Estimated by a model fitted to DFT

monoclinic HfO2 [P21/c], I on O's site next to S on O's site by surrogate HSE06 hybrid DFT -> pair binding energy for neutral pair from neutral constituents (energy cost of separating the pair) 0.77 eV